A fitted model's guesses for possibly hypothetical materials.

SiO2/HfO2 (amorphous, oxide dipole layer with B/Te = 75/25) | ML-r2SCAN (remark: a learned potential made the glass; this method failed a lab check; the HfO2 is largely crystalline) | shift in threshold voltage -0.567 V
melt-quenched amorphous Sn3Se97 | ML-r²SCAN+rVV10 (remark: a learned potential made the glass) | elastic modulus (E) 11.7 GPa
Y6ZrGaAu2 (P-6m2) | ML-PBEsol | estimated E_gap 0.00 eV
Bi6Sr13O4 (P4mm) | ML-r2SCAN | static dielectric constant 19.6